Zn2BaPo3 (P-3m1) was studied in ML-r²SCAN, where its r2SCAN Eg w/o SOC equals 0.4 eV.

Mg2PI (Pm) was studied in ML-r²SCAN, where its r2SCAN Eg w/o SOC equals 2.6 eV.

Within ML-r²SCAN, C4H4ClN2O3Rb (P21/c) is found to have a r2SCAN Eg w/o SOC of 3.8 eV.

Within ML-r²SCAN, AlSiPo (R-3m) is found to have a r2SCAN Eg w/o SOC of 1.0 eV.